formula	space group	case	method	remark	result
crystalline Cd3Al on top of a-HfO2	-	-	ML-r²SCAN	a learned potential made the glass	unrelaxed work of separation 1.1 J/m²
monoclinic ordered Cd0.5Zn0.5Te	Cm	(001) surface plane	ML-r²SCAN	-	ionization energy 5.5 eV
Y2NH	R-3m	(10-14) surface	ML-GGA-PBEsol	-	work function 2.6 eV
monoclinic AsO4Tl	P2/c	(010) surface plane	ML-r²SCAN	-	ionization energy 8.0 eV
monoclinic Lu2O7Sn2	C2/m	-	ML-r2SCANh	-	electronic permittivity 3.3
amorphous Si59Ti25Y16 oxide	-	-	an ML model of a learned potential	-	density 3.0 g/cm³
triclinic AgInS5Zn3	P1	As dopant on a S site, in the growth that favours it most	ML-r2SCAN with HSE06 band edges	further charges may be stable	formation energy with Fermi level in mid gap 1.2 eV
orthorhombic GaPd4	Fdd2	-	ML-r²SCAN	-	plasma frequency 4.2 eV
Ba7Ga6C36	P-62m	(11-21) surface	ML-RPBE	-	adsorption energy of H by RPBE -0.4 eV
La dissolved in Al at 750 K	-	-	ML-r²SCAN	-	free energy of segregation to grain boundaries -1.8 eV
tetragonal Cu9Ga2Hf	I-4	neutral Cu vacancy defect, Cu-rich	ML-r²SCAN	-	formation energy 0.7 eV
Fr2Rb2Au3Br	P-1	-	ML-r2SCAN+D4	-	bulk modulus 12 GPa
WRh3/AlP (001) contact	-	-	ML-r2SCAN with HSE06 band edges	this method failed a lab check	electron barrier 0.8 eV
rhombohedral NiO3Pb	R3c	(10-17) surface plane	ML-r²SCAN	-	surface energy 1.1 J/m²
tetragonal Bi2MoO6	I-42m	(102) surface plane, from the bulk band edges	ML-HSE	-	ionization energy 7.1 eV
orthorhombic La2NiSc5	Pbam	-	ML-r²SCAN	-	plasma frequency 1.8 eV
tetragonal CuO6PtSr2	I4/m	-	ML-r²SCAN	-	shear modulus 48 GPa
monoclinic Ga10V	P2/c	Ga and V on each other's sites, charge: 0	ML-r²SCAN	-	energy to exchange two nearby atoms 1.5 eV
In0.5Ga0.5As0.25P0.75–Ge0.46875Si0.53125 heterointerface, coherently strained to (001)-oriented Si	-	-	ML-HSE06 + SOC	this method failed a lab check	electron barrier from the first layer into the second -0.1 eV
Sr2ZnF6	I4/mmm	-	ML-r²SCAN	-	predicted band gap 5.4 eV
orthorhombic PSi	Cmc21	S dopant on a P site, in the growth that favours it most	ML-r2SCAN+rVV10 with HSE06 band edges	further charges may be stable	formation energy with Fermi level in mid gap 1.0 eV
amorphous S51Pb31Ga18 oxide	-	-	ML-r2SCAN+rVV10	a learned potential made the glass	formation energy -1.8 eV/atom
orthorhombic Mo2NbNi	Pmm2	-	ML-r²SCAN	-	plasma frequency 4.7 eV
Sr2GaSiP	P21/m	Cr on Ga's site	ML-HSE	further charges may be stable	transition level above valence band (0/-1) 0.3 eV
C	P63/mmc	dilute Ti solute	ML-r2SCAN+rVV10	-	heat of solution from its element 4.5 eV
CuZn (110)–PbWO4 (101) interface	-	-	ML-r2SCAN+rVV10	this method failed a lab check	work of separation 0.5 J/m²
hexagonal Pd6W	P63/m	(10-10) surface plane	ML-r²SCAN	-	work function 4.8 eV
In in Ta at 600 K	-	-	ML-r²SCAN	-	free energy of segregation to grain boundaries -0.4 eV
amorphous Si66C15H15O4 at 2.481 g/cm³	-	-	ML-r2SCAN+rVV10	a learned potential made the glass	formation energy 0.0 eV/atom
rhombohedral Ag3As2K3	R-3m	-	ML-r2SCAN+rVV10	-	mean lattice thermal conductivity with one isotope of each element at 300 K by the Boltzmann equation in r2SCAN 1.0 W/(m K)
orthorhombic AlBiSr	Pnma	(010) surface plane	ML-r²SCAN	-	surface energy 0.5 J/m²
F-43m YPtSb(110) on C2/c Y2GeO5(20-1)	-	-	ML-r2SCAN+rVV10 with HSE06 band edges	-	valence offset (film less substrate) 4.5 eV